Estimates, from a fitted model

# ML-estimated band gap [eV]; ML-estimated highest optical mode frequency [cm⁻¹]; ML-estimated mean atomic volume [Å^3]; ML-estimated Debye characteristic temperature [K]
Ca0.08C2.92N2SeCl is 2.8, 2210, 17.6, 188
PbBr1.96Cl0.04 is 3.8, 155, 30, 111
NaK₂BN₂ is 3.0, 1626, 17.2, 324